Estimates, from a fitted model

# ML-estimated band gap [eV]; ML-estimated thermal conductivity k [W/mK]; ML-estimated θ_D [K]
Hf6Ga32Se21 | 0.98 3.33 250
Rb3NaSe2S8 | 2.31 0.75 180
Mg0.23Zn0.77Te | 2.42 4.37 220
Ga2NiTe4 | 0.56 2.43 190
Zn3Si2B6S16 | 3.49 3.06 390
Ca2ZnP2O8 | 6.37 1.64 460
La0.4Gd0.6TaN2O | 1.95 2.71 430
Nb1.88Cs0.12Tl3CuS12 | 1.24 0.90 190
CsW0.9Mo0.1Cl6 | 1.47 0.94 140
Co0.24Ni0.76TiO3 | 2.31 3.42 590
CuKO4V | 1.76 2.37 350
In4SiSb2S | 0.58 1.96 210
HNb3(SeO6)2 | 3.46 1.77 350
CsYZnS3 | 3.32 1.31 230
RbCu4(BO3)3 | 2.28 3.33 370
TbGa3B4O12 | 6.02 4.70 590